Neural-network predictions for possibly hypothetical materials.

We ran ML-r2SCAN with HSE06's shift on amorphous Mg₂₃.₂Al₁₂.₈B₅.₅Hf₄.₁O₄₅.₇N₈.₇ (remark: a learned potential made the glass; this method failed a lab check) and found that its estimated band gap energy by the Tauc method is 4.6 eV. When amorphous Fe63Al37 oxide is calculated with ML-r2SCAN with HSE06's shift (remark: a learned potential made the glass; this method failed a lab check), the estimated band gap energy by the Tauc method is 4.0 eV. We ran ML-r2SCAN with HSE06's shift on amorphous Si₃₀La₆.₁O₅₃N₁₀.₉ (remark: a learned potential made the glass; this method failed a lab check) and found that its estimated band gap energy by the Tauc method is 5.6 eV. When amorphous titanium tantalum lutetium oxide (Ti₀.₆₄Ta₀.₂₈Lu₀.₀₈O₂.₁) is calculated with ML-r2SCAN with HSE06's shift (remark: a learned potential made the glass; this method failed a lab check), the estimated band gap energy by the Tauc method is 4.2 eV. When amorphous Nb42As42Se16 is calculated with ML-r2SCAN with HSE06's shift (remark: a learned potential made the glass; this method failed a lab check), the estimated band gap energy by the Tauc method is 2.1 eV. When amorphous Se-Ag (48 at.% Ag, balance Se) is calculated with ML-r2SCAN with HSE06's shift (remark: a learned potential made the glass; this method failed a lab check), the estimated band gap energy by the Tauc method is 0.9 eV. We ran ML-r2SCAN with HSE06's shift on amorphous (Ge₀.₇₉Hf₀.₂₁)O₂ (remark: a learned potential made the glass; this method failed a lab check) and found that its estimated band gap energy by the Tauc method is 4.9 eV. When amorphous lanthanum hafnium silicon oxide (La₀.₆₉Hf₀.₂₆Si₀.₀₅O₁.₆₅₅) is calculated with ML-r2SCAN with HSE06's shift (remark: a learned potential made the glass; this method failed a lab check), the estimated band gap energy by the Tauc method is 5.3 eV.